{"formula": "PrCo₂GeSi", "sg": "I4mm", "xc": "ML-r2SCAN", "reflectance (650 nm) [%]": 43.8}
{"formula": "KZn₂Cl₅", "sg": "C2/c", "xc": "ML-r2SCAN", "cohesive energy [eV/atom]": 2.87}
{"formula": "elpasolite-type (NH₄)₂NaGaF₆", "xc": "ML-r2SCAN shifted to the HSE06 gap", "efficiency of an ideal solar cell 0.5 μm thick by direct absorption [%]": 0.1}
{"formula": "Ta₃Zn₂Mo₃", "sg": "Immm", "xc": "ML-r2SCAN", "reflectance (633 nm) [%]": 58.3}
{"formula": "Li(110) [Im3̄m]/HgAs(101̄0) [P6₃/mmc] interface", "xc": "ML-r2SCAN+rVV10", "contact potential [eV]": -1.32}
{"formula": "S₂₄H₂₀NCs", "sg": "I4̄2m", "xc": "ML-r2SCAN and r2SCAN+rVV10", "electronic polarisability [Å³ per formula unit]": 82}
{"formula": "MnFe₂TiO₆", "sg": "R3̄", "case": "300 K", "xc": "ML-r2SCAN+U", "frequency below which heat is carried (90%) [cm-1]": 206}
{"formula": "La7Ru2Ga2", "sg": "Imm2", "xc": "ML-r2SCAN", "least unscreened plasma energy over polarisations [eV]": 1.56}
{"formula": "Al₃CoGe₂P₂Pd₁₀", "sg": "P4/mmm", "xc": "ML-r2SCAN", "universal anisotropy index": 0.67}
{"formula": "K₂ZrTi₃O₉", "sg": "Aem2", "xc": "ML-r2SCAN", "electron polaron mass [m_e]": 4.3}
{"formula": "TaV₃Au₂", "sg": "Cmmm", "xc": "ML-r2SCAN", "resistivity times mean free path [×10⁻¹⁶ Ω m²]": 19.0}
{"formula": "MnNiAg4Ga2", "sg": "P4/mmm", "xc": "ML-r2SCAN", "highest plasma frequency [eV]": 6.25}